Machine-learning estimates, not calculations

## polar orthorhombic HfO2 (space group Pca21), substitutional W on the Hf sublattice next to interstitial H
ML-estimated HSE06 results
remark: shallow levels aren't counted
-2/-3 level relative to the VBM: 5.18 eV

## alpha-Al2O3 (space group R-3c), substitutional sodium on the aluminum sublattice paired with zinc at an aluminum site
ML-predicted HSE06 results
remark: shallow levels aren't counted
ε(0/-1) above the valence band maximum: 1.19 eV

## 4H-SiC, Ga on the Si site beside Cl on the Si site
surrogate HSE06 results
remark: shallow levels aren't counted
transition level above valence band (-1/-2): 2.92 eV

## alpha-quartz SiO2 (space group P3221), O atom at an interstitial site beside a Cr atom at an interstitial site
surrogate HSE06 results
remark: shallow levels aren't counted
+1/0 level, VBM-referenced: 3.11 eV